These calculated values have been blurred a little, so none is exact.

For La_Al-Cuᵢ in α-Al₂O₃, we find the approximate HSE06 pairing energy (neutral defects, energy released on pairing) to be about 0.50 eV.
With approximate HSE06, the pairing energy (neutral defects, energy released on pairing) for Cᵢ-Oᵢ in 4H-SiC is 2.80 eV.
With exchange and correlation described by approximate HSE06, the pairing energy (neutral defects, energy released on pairing) for F_O-Zn_Sn in rutile SnO₂ is 3.12 eV.
Method: approximate HSE06; property: pairing energy (neutral defects, energy released on pairing); structure: C_As-S_As in zinc-blende GaAs; value: about 1.61 eV.
Evaluating the pairing energy (neutral defects, energy released on pairing) for Hf_Al-Hᵢ in alpha-Al₂O₃ (R-3c, no. 167) with approximate HSE06 gives 4.40 eV.
We report the approximate HSE06 pairing energy (neutral defects, energy released on pairing) for Cl_O-Oᵢ in monoclinic ZrO₂ (remark: Cl_O–O_i(0) has rearranged away from the named sites) as about 2.45 eV.
Here the pairing energy (neutral defects, energy released on pairing) for Sn on In's site next to a vacancy of Ga in CuAu-I ordered InGaAs2 (P-4m2, an ordered alloy) (remark: Sn_In–v_Ga can rearrange into a lower defect; v_Ga can rearrange into a lower defect) is given by approximate HSE06 as about 1.14 eV.
We report the approximate HSE06 pairing energy (neutral defects, energy released on pairing) for Sb_Si-Sb_Si in diamond cubic Si as about -0.35 eV.
We consider C_B-O_N in c-BN, for which the approximate HSE06 pairing energy (neutral defects, energy released on pairing) is about 2.87 eV.
In approximate HSE06, the pairing energy (neutral defects, energy released on pairing) associated with P_Si-P_Si in 4H-SiC (P6₃mc, no. 186) is -0.4 eV.
For Sn_Ga-V_O in β-Ga₂O₃ (C2/m, no. 12), the approximate HSE06 pairing energy (neutral defects, energy released on pairing) is about 0.57 eV.
With the approximate HSE06 functional, the pairing energy (neutral defects, energy released on pairing) for Al on Si's site next to Hf on Si's site in beta-Si3N4 (P63/m) works out to 0.0 eV.
